Output of a DFT surrogate for possibly hypothetical materials (not simulated directly):

We ran ML-r2SCAN on a W3Pt electrode on SiO2 (remark: a learned potential made the glass; this method failed a lab check) and found that its effective metal work function is 4.4 eV.
We ran ML-r²SCAN+rVV10 on BaAs8 (P-1) and found that its average electron effective mass is 0.4 mₑ.
We ran ML-HSE06 on the (11-20) surface of YBiCr2O6 (R3) (from the bulk band edges) and found that its ionization potential is 6.2 eV.
When LaInO3 (lanthanum indium oxide) (Ibca) is calculated with ML-r2SCAN, the estimated band-gap energy is 2.6 eV.
We ran an ML model of the study of adsorption in HSE06 (starting from r²SCAN's structures) on the (10-10) surface of Ni6CdRuB4 (P6422) and found that its energy of sulfur adsorption with the Heyd–Scuseria–Ernzerhof (HSE06) functional is -2.0 eV.
We ran ML-r²SCAN+rVV10, without spin-orbit coupling, averaged at 300 K, over all directions on Rb2PrTe2Br (P-3m1) and found that its average effective mass of holes is 0.8 mₑ.
When Si10Ni9Ge2Mo3N (P2/m) is calculated with ML-r2SCAN, the average linear thermal expansion coefficient at room temperature is 9 ppm/°C.
We ran ML-HSE06 + spin-orbit coupling on the InAlAs (In fraction 0.5625)/In0.1875Ga0.8125As0.75P0.25 interface on a (001) GaAs substrate (remark: this method failed a lab check) and found that its VBO (In0.5625Al0.4375As − In0.1875Ga0.8125As0.75P0.25) is 0.0 eV.